# Surrogate-model predictions for materials that may not exist

Within ML-r2SCAN, InPd2Ge (P2_1/m) is found to have a bulk modulus B_0 of 117 GPa.

Si–Mg–O–N glass (29.5 at.% Si, 12 at.% Mg, 33.3 at.% O and 25.1 at.% N) was studied in ML-r2SCAN (remark: a learned potential made the glass), where its zero-frequency dielectric constant equals 7.9.

The (11-20) face of AlVSb2Te10Pt2 (R3m) was studied in ML-r²SCAN+rVV10, where its γ_surf equals 0.52 J m⁻².

The (110) face of Al5ReHf6 (I4mm) was studied in ML-RPBE, where its RPBE adsorption energy of Cl equals -2.18 eV.

Ni9Zn5As8 (P6/mmm) was studied in ML-r2SCAN, where its ΔE_f equals -0.20 eV atom⁻¹.

Ga3Co8Ru4Ge (R-3m) was studied in ML-r2SCAN, where its plasma energy equals 3.93 eV.

Within ML-r²SCAN+rVV10 with HSE06 band edges, chalcopyrite CuInTe2(110) deposited on tetragonal HfO2(100) is found to have a valence band lineup (CuInTe2 measured from HfO2) of 3.43 eV.

In2ZnAs2Te (Cc) was studied in ML-HSE06 with spin-orbit coupling where it matters, averaged at 300 K, over all directions, where its average hole effective mass (HSE06) equals 0.37 mₑ.

Within ML-r²SCAN with HSE06 band edges, a substitutional K impurity at the Ba site in Bi3PaBa2 (Fddd) (remark: further charges may be stable) is found to have an ε(0/-) − E_v of 0.03 eV.

Within ML-r²SCAN+rVV10, LiF(110) covered by Li(110) (remark: this method failed a lab check) is found to have an interfacial work of separation of 0.55 J m⁻².

Within ML-r2SCAN, Ni4ZnMg4Hf3As4 (Cmme) is found to have a ΔE_f of -0.67 eV atom⁻¹.

Mn2Y2Te5 (R-3m) was studied in ML-r²SCAN+rVV10, where its estimated energy gap equals 0.88 eV.

Within ML-r²SCAN+rVV10, the 1T-TaS2/1L-GaSe junction is found to have an unrelaxed work of separation W_sep of 0.27 J m⁻².

Within ML-r2SCAN, La–Si–Hf–Al–O glass (10.2 at.% La, 9.4 at.% Si, 9.1 at.% Hf, 7.6 at.% Al and 63.7 at.% O) (remark: a learned potential made the glass) is found to have a zero-frequency dielectric constant of 13.8.

cubic ScNiBi(110) deposited on monoclinic TiS3(001) was studied in ML-r²SCAN+rVV10 with HSE06 band edges, where its valence band lineup (ScNiBi measured from TiS3) equals 0.76 eV.

PtTl2I6 (P2_1/c) was studied in ML-r²SCAN+rVV10, where its G-modulus equals 7.4 GPa.